| Formula | Symmetry | Theory | Average sound speed v_avg [km s⁻¹] |
|---|---|---|---|
| Zn3Rh2Y2 | No. 12 | ML-r²SCAN | 2.47 |
| Pd6Ni9Cu2GaMn2 | No. 99 | ML-r²SCAN | 3.02 |
| InCuPtFe | No. 216 | ML-r²SCAN | 1.84 |
| CaLaGa2Ge2As2Pt2 | No. 6 | ML-r²SCAN | 2.44 |
| FeTeS | No. 198 | ML-r²SCAN | 3.70 |
| Mg3NiPd2Al3 | P-62m | ML-r²SCAN | 3.17 |
| PdY2O4 | No. 139 | ML-r²SCAN | 3.45 |
| MgNbAg4 | F-43m | ML-r²SCAN | 2.46 |
| GaPt2Mg | No. 139 | ML-r²SCAN | 2.55 |
| InNa3O | No. 47 | ML-r²SCAN | 2.46 |
| C16H20HgN4O6 | No. 2 | ML-r2SCAN+rVV10 | 1.86 |
| Cd2Al2Se5 | P-1 | ML-r2SCAN+rVV10 | 1.96 |